Surrogate-model predictions

Compound; Theory; W_sep [J m-2]
film of cubic TmTl(110) on cubic hafnium dodecaboride (111); ML-estimated r2SCAN+rVV10; 3.51
film of cubic palladium(111) on tetragonal NbGa3(101); ML-estimated r2SCAN+rVV10; 4